In place of calculations or measurements, all entries below give a machine-learned model's estimate of what the named method would yield. Some random noise has been added.

For a substitutional tin atom placed at the YSb-on-SiGe(110) interface (remark: an idealized interface), the segregation energy per dopant atom at the ML-estimated r2SCAN meta-GGA level of theory is -1.12 eV.
The entry for the (Co_Ge–Mo_Ge) defect complex in α-Ge records the ML-estimated HSE06 hybrid DFT binding energy (positive if they attract) (between neutral defects) as about 1.30 eV.
For a Bi–Sr defect pair (Bi_O–Sr_Hf) in o-HfO2 (Pca2_1), ML-estimated HSE06 hybrid DFT gives the binding energy (positive if they attract) (between neutral defects) as 2.9 eV.
The ML-estimated r2SCAN meta-GGA value of the segregation energy (negative when the best interface site is more stable than a site inside the semiconductor) for tin substituting for Si at the junction of PdIn and SiGe(100) (remark: an idealized interface) is about -0.3 eV.
Turning to the interface between Bi(0001) and W-terminated WC(0001) containing oxygen at an areal density of 3.4 nm^-2 (remark: this method has passed no lab check, and failed one on pairs that react), the ML-estimated r2SCAN+rVV10 film-substrate work of separation (including relaxation, with the impurity remaining on the surface where it is more stable) amounts to 0.74 J/m2.
When the Br-S pair (Br_Si–S_Ge) in zinc-blende GeSi (F-43m, chemically ordered alloy) is treated with ML-estimated HSE06 hybrid DFT, the pair binding energy (neutral pair from neutral constituents, positive if bound) is 2.4 eV.
According to ML-estimated r2SCAN meta-GGA, the interfacial segregation energy for interstitial oxygen at the buried interface of ZrGe-covered Ge(110) (remark: an idealized interface) equals -1.7 eV.
